Surrogate-model predictions

We ran ML-estimated r2SCAN+rVV10 on a cubic ZrRh$_{3}$(110)/rhombohedral Th$_{3}$N$_{4}$(0001) junction (remark: this method failed a lab check: work of separation) and found that its work of separation is 2.37 J/m².
When a hexagonal Pd$_{2}$Si(10$\bar{1}$0)/pyrochlore Bi$_{2}$Ir$_{2}$O$_{7}$(111) junction is calculated with ML-estimated r2SCAN+rVV10, the work of separation is 2.4 J/m².
We ran ML-estimated r2SCAN+rVV10 on Ir(001)/GaN(11$\bar{2}$0) (wurtzite type) (remark: this method failed its lab check) and found that its work of separation is 2.75 J/m².
We ran ML-estimated r2SCAN+rVV10 on a bcc Na(100)/A15 Nb$_{3}$Te(100) junction and found that its work of separation is 1.11 J/m².
When Cmcm CaTi2O4(001) on F-43m GaN(100) is calculated with ML-estimated r2SCAN+rVV10 (remark: this method failed a lab check: work of separation), the work of separation is 2.78 J/m².
When Pm-3m NiAl(110) on P-3m1 Ni2In3(10-10) is calculated with ML-estimated r2SCAN+rVV10, the work of separation is 2.39 J/m².
When a tetragonal NbPd$_{3}$(112)/cubic K$_{2}$SiF$_{6}$(111) junction is calculated with ML-estimated r2SCAN+rVV10 (remark: this method failed a lab check: work of separation), the work of separation is 0.41 J/m².
We ran ML-estimated r2SCAN+rVV10 on R-3c Zr3O(0001) on Pm-3m TmAu(110) and found that its work of separation is 2.98 J/m².
We ran ML-estimated r2SCAN+rVV10 on a fcc Cu(111)/orthorhombic InI(010) junction (remark: this method failed a lab check: work of separation) and found that its work of separation is 0.98 J/m².
We ran ML-estimated r2SCAN+rVV10 on Hf(0001)/CaWO$_{4}$(112) (scheelite type) (remark: this method failed a lab check: a work of adhesion's change between two substrates) and found that its work of separation is 1.96 J/m².
When I4/mcm W2B(211) on Cmce Ga(111) is calculated with ML-estimated r2SCAN+rVV10, the work of separation is 3.24 J/m².
When a cubic LaRh$_{2}$(110)/cubic C(110) junction is calculated with ML-estimated r2SCAN+rVV10 (remark: this method failed a lab check: work of separation), the work of separation is 4.01 J/m².
We ran ML-estimated r2SCAN+rVV10 on Pm-3m CuAu3(110) on Pnma MoO3(100) (remark: this method failed a lab check: work of separation) and found that its work of separation is 0.86 J/m².
We ran ML-estimated r2SCAN+rVV10 on P-3m1 PtTe2(0001) on P-6m2 WC(10-10) and found that its work of separation is 1.03 J/m².
We ran ML-estimated r2SCAN+rVV10 on a hexagonal NiAs(10$\bar{1}$1)/tetragonal Zr$_{5}$Te$_{4}$(100) junction and found that its work of separation is 1.14 J/m².
We ran ML-estimated r2SCAN+rVV10 on Ru(0001)/Ni$_{2}$B(112) (CuAl2 type) (remark: this method has passed no lab check, and failed one on pairs that react) and found that its work of separation is 4.72 J/m².
When a cubic TaN(100)/tetragonal Sr$_{2}$Nb$_{5}$O$_{9}$(001) junction is calculated with ML-estimated r2SCAN+rVV10, the work of separation is 1.24 J/m².
When a tetragonal ZnF$_{2}$(100)/tetragonal ScVO$_{4}$(110) junction is calculated with ML-estimated r2SCAN+rVV10, the work of separation is 1.72 J/m².
We ran ML-estimated r2SCAN+rVV10 on an antifluorite Mg$_{2}$Si(110)/tetragonal PdS(101) junction and found that its work of separation is 1.85 J/m².
We ran ML-estimated r2SCAN+rVV10 on a rhombohedral LaAlO$_{3}$(01$\bar{1}$2)/cubic Xe(111) junction and found that its work of separation is 0.24 J/m².
We ran ML-estimated r2SCAN+rVV10 on yttrium fluorosulfide (0001) (P63/mmc) on Ag2BaSnSe4(010) (I222) and found that its work of separation is 0.52 J/m².
We ran ML-estimated r2SCAN+rVV10 on Imm2 Cu2GeTe3(121) on I-42m Cu2CdGeTe4(110) (remark: this method failed a lab check: work of separation) and found that its work of separation is 0.75 J/m².
When R-3m KPrO2(10-14) on R-3m BaTiF6(10-10) is calculated with ML-estimated r2SCAN+rVV10, the work of separation is 0.65 J/m².
We ran ML-estimated r2SCAN+rVV10 on an orthorhombic NiSi(001)/CsCl-type TbZn(100) junction and found that its work of separation is 3.5 J/m².
We ran ML-estimated r2SCAN+rVV10 on a fcc Rh(111)/orthorhombic YGe(001) junction and found that its work of separation is 3.39 J/m².
We ran ML-estimated r2SCAN+rVV10 on a tetragonal InGaP$_{2}$(100) [zincblende (110)]/orthorhombic SrHfO$_{3}$(001) junction and found that its work of separation is 1.36 J/m².
We ran ML-estimated r2SCAN+rVV10 on an orthorhombic AuSn$_{4}$(010)/rhombohedral TlBiTe$_{2}$(10$\bar{1}$4) junction (remark: this method failed a lab check: work of separation) and found that its work of separation is 0.58 J/m².
We ran ML-estimated r2SCAN+rVV10 on a tetragonal Ta$_{2}$Ni(110)/L12 HfIr$_{3}$(111) junction and found that its work of separation is 5.77 J/m².
When a CsCl-type TlCl(100)/hexagonal SrCuAs(10$\bar{1}$0) junction is calculated with ML-estimated r2SCAN+rVV10, the work of separation is 0.46 J/m².
We ran ML-estimated r2SCAN+rVV10 on a perovskite Ti$_{3}$AlC(100)/orthorhombic InPO$_{4}$(112) junction (remark: this method failed a lab check: work of separation) and found that its work of separation is 2.28 J/m².
When Os(0001) on TiO2-ended BaTiO3(001) (cubic perovskite structure) is calculated with ML-estimated r2SCAN+rVV10 (remark: this method failed a lab check: a work of adhesion's change between two substrates), the work of separation is 2.12 J/m².
When a cubic Nb$_{3}$Pt(111)/hexagonal Sr(0001) junction is calculated with ML-estimated r2SCAN+rVV10, the work of separation is 2.35 J/m².